compound & space group & functional & ω$_p$,min [eV] \\
\hline
GdCo$_3$P$_2$ & #15 & ML-r2SCAN meta-GGA & 1.38 \\
Gd$_5$S$_2$ & #15 & ML-r2SCAN meta-GGA & 1.22 \\
Y$_3$GeC & #63 & ML-r2SCAN meta-GGA & 0.99 \\
CaTbZrIr$_2$ & #119 & ML-r2SCAN meta-GGA & 3.37 \\
Y$_4$RuAu$_5$ & #123 & ML-r2SCAN meta-GGA & 3.41 \\
Zr$_5$Zn$_2$Cu$_2$Rh & #123 & ML-r2SCAN meta-GGA & 2.10 \\
LaOs$_4$Si$_4$ & #86 & ML-r2SCAN meta-GGA & 1.54 \\
Sc$_2$Al$_3$O$_8$ & #12 & ML-r2SCAN meta-GGA & 0.75 \\
CaTe12P3 & Pbcn & ML-r2SCAN meta-GGA & 0.77 \\
CaAg$_2$Ge & #63 & ML-r2SCAN meta-GGA & 3.28 \\
Co$_2$Ni$_4$BW & #62 & ML-r2SCAN meta-GGA & 1.81 \\
Pd$_6$Pt$_5$Sn & #71 & ML-r2SCAN meta-GGA & 3.80 \\
Ti$_3$CSbN & #164 & ML-r2SCAN meta-GGA & 3.13 \\
Hf4Bi2SbAs & P2/m & ML-r2SCAN+rVV10 & 2.44 \\
ScNb2Fe4Ni & I4/mmm & ML-r2SCAN meta-GGA & 2.62 \\
Ba$_6$CrSe$_2$I$_3$ & #12 & ML-r2SCAN+rVV10 & 0.59 \\